Surrogate-model predictions

## hexagonal La2O3 [P-3m1], one Cu atom in an interstitial position in the first coordination shell of a vacancy on the O sublattice
ML-HSE06 results
pair binding energy for a Fermi level at the conduction band's bottom: 0.93 eV

## 2H-WSe2, As occupying one W site and Hf at a site normally held by W on neighbouring sites
ML-HSE06 results
binding energy for all-neutral constituents: 0.56 eV